Output of a DFT surrogate for possibly hypothetical materials:

[ML-r²SCAN with hybrid band edges] a-La0.8Zn0.2O1.4/GaN insulator-semiconductor interface (remark: a learned potential made the glass; this method failed a lab check): conduction band offset (insulator relative to the semiconductor) = 1.44 eV
[ML-r²SCAN] amorphous Hf52Zr26La22 oxynitride with 41% N (remark: a learned potential made the glass): zero-frequency dielectric constant = 25.4
[ML-r²SCAN+U] CoLa2O6Sr (P21/c): estimated Eg = 1.80 eV
[ML-r²SCAN] CaS5Y5 (C2/m), (001) facet: WF = 3.00 eV
[ML-r²SCAN with HSE06 band edges] AgHg2AlS4 (I-42m), Sr on Ag's site (remark: further charges may be stable): (+/0) thermodynamic transition level above the valence band edge = 1.54 eV
[ML-r²SCAN+rVV10 with HSE06 band edges] CsRbS (Pnma), Rb_{i} (remark: further charges may be stable): (+/0) thermodynamic transition level above the valence band edge = 3.15 eV
[ML-r²SCAN] PuSn (Pnma), (101) surface: γ_surf = 0.85 J/m²
[ML-r²SCAN+rVV10] LiTaCl6 bilayer (remark: this method failed a lab check): W_sep = 0.212 J/m²
[ML-r²SCAN] La2MoO6 (Imma) (remark: without LO-TO splitting): highest Γ-point phonon frequency = 888 cm^-1
[ML-r²SCAN+U+rVV10] BiF24Mo3Tl12 (I-4): enthalpy of formation = -2.22 eV atom⁻¹
[ML-HSE06 with spin–orbit coupling] AlAs1−xPx (x = 0.1875)/AlAs1−xPx (x = 0.5) heterostructure grown on GaAs(001) (remark: this method failed a lab check): VBO (first layer − the second layer) = 0.10 eV
[ML-r²SCAN] B5BeW3 (R3): ρ(300 K) = 22.1 μΩ·cm